# Predictions of a model fitted to DFT for possibly hypothetical materials

ML-r²SCAN run on crystalline MoTc on amorphous HfSiO4 with 7 O/nm² between them (remark: a learned potential made the glass) finished: unrelaxed work of separation = 1.45 J/m2
ML-r²SCAN run on ZrTi/Al₂O₃ interface (remark: a learned potential made the glass) finished: unrelaxed work of separation = 3.97 J/m2
ML-r²SCAN run on largely disordered NiZr/Al₂O₃ interface, interfacial oxygen 4.5 nm⁻² (remark: a learned potential made the glass) finished: unrelaxed work of separation = 3.30 J/m2
ML-r²SCAN run on crystalline NbAlN2 on amorphous HfO2 (remark: a learned potential made the glass) finished: unrelaxed work of separation = 2.95 J/m2
ML-r²SCAN run on largely disordered Sr3Al on amorphous Al2O3 (remark: a learned potential made the glass) finished: unrelaxed work of separation = 2.91 J/m2
ML-r²SCAN run on crystalline Ta₃Ni/HfSiO₄ interface (remark: a learned potential made the glass) finished: unrelaxed work of separation = 2.53 J/m2
ML-r²SCAN run on InSi₃/SiO₂ interface (remark: a learned potential made the glass) finished: unrelaxed work of separation = 0.51 J/m2
ML-r²SCAN run on AuCu/HfO₂ interface (remark: a learned potential made the glass) finished: unrelaxed work of separation = 0.93 J/m2
ML-r²SCAN run on crystalline Nb₃ZrC₄/ZrO₂ interface (remark: a learned potential made the glass) finished: unrelaxed work of separation = 1.84 J/m2
ML-r²SCAN run on Ni₃Ir/Al₂O₃ interface, interfacial oxygen 4.5 nm⁻² (remark: a learned potential made the glass) finished: unrelaxed work of separation = 1.99 J/m2
ML-r²SCAN run on crystalline WZrN2 on amorphous ZrO2 with 7 O/nm² between them (remark: a learned potential made the glass) finished: unrelaxed work of separation = 4.32 J/m2
ML-r²SCAN run on crystalline Os₃Mo/HfSiO₄ interface, interfacial oxygen 2 nm⁻² (remark: a learned potential made the glass) finished: unrelaxed work of separation = 1.18 J/m2
ML-r²SCAN run on crystalline RuTcC₂/Al₂O₃ interface, interfacial oxygen 2 nm⁻² (remark: a learned potential made the glass) finished: unrelaxed work of separation = 1.98 J/m2
ML-r²SCAN run on largely disordered BaLa/Al₂O₃ interface, interfacial oxygen 2 nm⁻² (remark: a learned potential made the glass) finished: unrelaxed work of separation = 3.14 J/m2
ML-r²SCAN run on crystalline Be₃RuN₄/HfSiO₄ interface, interfacial oxygen 4.5 nm⁻² (remark: a learned potential made the glass) finished: unrelaxed work of separation = 2.47 J/m2
ML-r²SCAN run on Co3Ti on amorphous HfSiO4 (remark: a learned potential made the glass) finished: unrelaxed work of separation = 1.84 J/m2
ML-r²SCAN run on crystalline NbWC2 on amorphous Al2O3 (remark: a learned potential made the glass) finished: unrelaxed work of separation = 1.10 J/m2
ML-r²SCAN run on Sr₃V/ZrO₂ interface (remark: a learned potential made the glass) finished: unrelaxed work of separation = 3.26 J/m2
ML-r²SCAN run on Ga3Mg on amorphous Al2O3 (remark: a learned potential made the glass) finished: unrelaxed work of separation = 1.35 J/m2
ML-r²SCAN run on CaIn on amorphous SiO2 (remark: a learned potential made the glass) finished: unrelaxed work of separation = 1.98 J/m2
ML-r²SCAN run on crystalline Ta₃V/HfO₂ interface, interfacial oxygen 7 nm⁻² (remark: a learned potential made the glass) finished: unrelaxed work of separation = 2.70 J/m2
ML-r²SCAN run on crystalline Tc3Ta on amorphous HfSiO4 (remark: a learned potential made the glass) finished: unrelaxed work of separation = 1.91 J/m2
ML-r²SCAN run on crystalline SrTc/Al₂O₃ interface (remark: a learned potential made the glass) finished: unrelaxed work of separation = 2.59 J/m2
ML-r²SCAN run on crystalline Ni₃Al/ZrO₂ interface (remark: a learned potential made the glass) finished: unrelaxed work of separation = 1.83 J/m2
ML-r²SCAN run on crystalline Tc₃Mo/Al₂O₃ interface (remark: a learned potential made the glass) finished: unrelaxed work of separation = 2.08 J/m2
ML-r²SCAN run on AgPt/SiO₂ interface (remark: a learned potential made the glass) finished: unrelaxed work of separation = 0.28 J/m2
ML-r²SCAN run on InPt on amorphous HfSiO4 (remark: a learned potential made the glass) finished: unrelaxed work of separation = 0.49 J/m2
ML-r²SCAN run on CoIn/Al₂O₃ interface (remark: a learned potential made the glass) finished: unrelaxed work of separation = 0.39 J/m2
ML-r²SCAN run on Zr₃Ga/SiO₂ interface (remark: a learned potential made the glass) finished: unrelaxed work of separation = 2.19 J/m2
ML-r²SCAN run on crystalline Ir on amorphous HfSiO4 (remark: a learned potential made the glass) finished: unrelaxed work of separation = 0.74 J/m2
ML-r²SCAN run on largely disordered Hf₃Rh/SiO₂ interface (remark: a learned potential made the glass) finished: unrelaxed work of separation = 3.42 J/m2
ML-r²SCAN run on crystalline HfNbN2 on amorphous HfSiO4 (remark: a learned potential made the glass) finished: unrelaxed work of separation = 0.69 J/m2